Machine-learning estimates, not calculations

alpha-alumina [R-3c, #167], nearest-neighbor Zn(Al)–C(i) pair; ML-predicted HSE06 hybrid DFT; binding energy (positive if they attract) (Fermi level at the valence band's top) 0.96 eV
h-boron nitride [P63/mmc, #194], nearest-neighbor Na(B)–Fe(i) pair; surrogate HSE06 hybrid DFT; binding energy (positive if they attract) (Na_B(-2) + Fe_i(0) → Na_B–Fe_i(-2)) 1.68 eV
ZB indium phosphide, nearest-neighbor Ag(In)–Cd(In) pair; estimated HSE06 hybrid DFT; binding energy (positive if they attract) (Ag_In(-1) + Cd_In(-1) → Ag_In–Cd_In(-2)) -0.16 eV
cubic gallium arsenide, nearest-neighbor Ni(Ga)–N(i) pair; surrogate HSE06 hybrid DFT; binding energy (positive if they attract) (Ni_Ga(-1) + N_i(0) → Ni_Ga–N_i(-1)) 0.4 eV
4H-silicon carbide, nearest-neighbor Cl(Si)–Ga(Si) pair; ML-estimated HSE06 hybrid DFT; binding energy (positive if they attract) (Cl_Si(+2) + Ga_Si(-1) → Cl_Si–Ga_Si(+1)) 1.08 eV
zinc-blende aluminum arsenide [F-43m, #216], nearest-neighbor Ga(As)–Mg(Al) pair; estimated HSE06 hybrid DFT; binding energy (positive if they attract) (Ga_As(+1) + Mg_Al(-1) + h⁺ → Ga_As–Mg_Al(+1)) 0.77 eV
β-Ga2O3 [C2/m], interstitial vanadium (V, which isn't a vacancy) next to interstitial vanadium (V, which isn't a vacancy); ML-HSE06 hybrid DFT (remark: shallow levels aren't counted); transition level above valence band (+2/+1) 3.52 eV
IGZO [P2/m, #10], nearest-neighbor Ca(Zn)–Si(In) pair, ordered alloy; ML-estimated HSE06 hybrid DFT; binding energy (positive if they attract) (between neutral defects) 0.26 eV
m-zirconia, nearest-neighbor Na(Zr)–K(i) pair; estimated HSE06 hybrid DFT; binding energy (positive if they attract) (between neutral defects) 5.84 eV
cubic diamond (carbon), nearest-neighbor Ga(C)–S(C) pair; ML-estimated HSE06 hybrid DFT (remark: shallow levels aren't counted); transition level above valence band (+1/0) 3.92 eV
anatase titanium dioxide, nearest-neighbor I(O)–S(O) pair; surrogate HSE06 hybrid DFT; binding energy (positive if they attract) (I_O(+1) + S_O(0) → I_O–S_O(+1)) 0.03 eV
MoS2 [P63/mmc], Pt migration by the interstitial mechanism, bulk 2H, charge +2; ML-r2SCAN meta-GGA; migration barrier 1.16 eV
rutile germanium dioxide [P42/mnm, #136], As hopping between interstitial positions, q=+5; surrogate r2SCAN meta-GGA; migration barrier 1.18 eV
zinc-blende SiGe [F-43m, #216], nearest-neighbor C(Ge)–C(Si) pair, ordered alloy; surrogate HSE06 hybrid DFT (remark: shallow levels aren't counted); transition level below conduction band (0/-1) 0.2 eV
wurtzite zinc oxide, nearest-neighbor Ga(Zn)–Sr(Zn) pair; estimated HSE06 hybrid DFT; binding energy (positive if they attract) (Ga_Zn(+1) + Sr_Zn(0) → Ga_Zn–Sr_Zn(+1)) 0.05 eV
diamond-cubic silicon [Fd-3m, #227], C hopping between interstitial positions, q=+2; ML-predicted r2SCAN meta-GGA; migration barrier 0.84 eV
zinc-blende ZnS [F-43m], W on Zn's site next to Zr on Zn's site; surrogate HSE06 hybrid DFT; binding energy (positive if they attract) (Fermi level at mid-gap) -0.06 eV
C-type yttrium oxide, nearest-neighbor Al(Y)–Be(Y) pair; ML-predicted HSE06 hybrid DFT; binding energy (positive if they attract) (Al_Y(0) + Be_Y(-1) → Al_Y–Be_Y(-1)) 0.39 eV
wurtzite aluminum nitride [P63mc, #186], nearest-neighbor Na(Al)–P(Al) pair; ML-predicted HSE06 hybrid DFT; binding energy (positive if they attract) (Na_Al(-2) + P_Al(0) → Na_Al–P_Al(-2)) 0.61 eV
wurtzite GaN [P63mc], C on N's site next to interstitial Mn; ML-estimated HSE06 hybrid DFT; binding energy (positive if they attract) (C_N(-1) + Mn_i(0) → C_N–Mn_i(-1)) 0.32 eV
rutile tin dioxide [P42/mnm, #136], nearest-neighbor Ca(Sn)–Sr(Sn) pair; estimated HSE06 hybrid DFT; binding energy (positive if they attract) (Fermi level at the valence band's top) 1.28 eV
alpha-quartz silica, nearest-neighbor Fe(Si)–Be(i) pair; ML-predicted HSE06 hybrid DFT; binding energy (positive if they attract) (Fe_Si(-1) + Be_i(0) → Fe_Si–Be_i(-1)) 0.51 eV
monoclinic hafnium oxide, nearest-neighbor H(i)–Mn(i) pair; ML-predicted HSE06 hybrid DFT (remark: shallow levels aren't counted); transition level below conduction band (0/-1) 1.37 eV
rhombohedral lanthanum aluminate [R-3c, #167], Ga hopping between interstitial positions, q=+1; ML-r2SCAN meta-GGA; migration barrier 1.02 eV
fluorite calcium fluoride, nearest-neighbor Co(i)–O(i) pair; estimated HSE06 hybrid DFT; binding energy (positive if they attract) (Co_i(+1) + O_i(-1) → Co_i–O_i(0)) 1.69 eV
zinc-blende gallium phosphide [F-43m, #216], vacancy-mediated Si diffusion on the P sublattice, q=0; ML-predicted r2SCAN meta-GGA; migration barrier 2.71 eV
cubic Sc2O3 [Ia-3], Ag on Sc's site next to interstitial Cu; ML-HSE06 hybrid DFT (remark: shallow levels aren't counted); transition level above valence band (+3/+2) 0.24 eV
rock-salt magnesium oxide, nearest-neighbor Fe(Mg)–Hf(Mg) pair; estimated HSE06 hybrid DFT (remark: shallow levels aren't counted); transition level above valence band (+3/+2) 2.43 eV
HfZrO4 [Pc], Mn on Hf's site next to interstitial Co, an ordered alloy; ML-estimated HSE06 hybrid DFT (remark: shallow levels aren't counted); transition level below conduction band (+4/+3) 4.89 eV
cubic indium oxide, nearest-neighbor B(In)–Mn(i) pair; ML-estimated HSE06 hybrid DFT (remark: shallow levels aren't counted); transition level above valence band (+3/+2) 1.5 eV
wurtzite beryllium oxide, nearest-neighbor B(Be)–S(O) pair; ML-estimated HSE06 hybrid DFT; binding energy (positive if they attract) (B_Be(-1) + S_O(0) → B_Be–S_O(-1)) 1.58 eV
β-silicon nitride, nearest-neighbor Hf(Si)–V(Si) pair; estimated HSE06 hybrid DFT; binding energy (positive if they attract) (Hf_Si(0) + v_Si(-4) → Hf_Si–v_Si(-4)) 1.41 eV